Estimated by a model fitted to DFT

surrogate r2SCAN+rVV10 gives cubic YZn(100)/tetragonal PbTiO3(100) (remark: this method failed a lab check: work of separation) a work of separation of 2.69 J/m². surrogate r2SCAN+rVV10 predicts that the rhombohedral perovskite-type LaAlO3(11−20)/Ba(110) interface (remark: this method failed a lab check: a work of adhesion's change between two substrates) has a work of separation of 0.93 J/m². surrogate r2SCAN+rVV10 gives orthorhombic YScO3(100)/monoclinic LaTaO4(001) a work of separation of 1.63 J/m². surrogate r2SCAN+rVV10 gives cubic HoTl(110)/tetragonal MgF2(110) (remark: this method failed a lab check: work of separation) a work of separation of 0.88 J/m². surrogate r2SCAN+rVV10 predicts that orthorhombic Si2CN4(100)/tetragonal KAlF4(001) has a work of separation of 0.17 J/m². surrogate r2SCAN+rVV10 predicts that hexagonal ZrTe(10-11)/tetragonal Nb3Si2(100) has a work of separation of 2.93 J/m². surrogate r2SCAN+rVV10 predicts that the V-terminated 211 MAX-type V2AlC(0001)/CoAl(110) interface (remark: this method has passed no lab check, and failed one on pairs that react) has a work of separation of 4.88 J/m². surrogate r2SCAN+rVV10 predicts that tetragonal TaRu(101)/tetragonal VNi3(112) has a work of separation of 5.1 J/m². surrogate r2SCAN+rVV10 gives Ca(001) on Sc-ended ScB2(11−21) (aluminium diboride structure) (remark: this method has passed no lab check, and failed one on pairs that react) a work of separation of 1.33 J/m². surrogate r2SCAN+rVV10 predicts that cubic TlCl(110)/cubic PbSe(110) has a work of separation of 0.43 J/m². surrogate r2SCAN+rVV10 predicts that P-3m1 Sb2Te(0001) on Fm-3m BaS(100) (remark: this method failed a lab check: work of separation) has a work of separation of 0.33 J/m². surrogate r2SCAN+rVV10 gives the TiAl-terminated antiperovskite-type Ti3AlN(001)/Pt3Sn(111) interface (remark: this method has passed no lab check, and failed one on pairs that react) a work of separation of 3.73 J/m².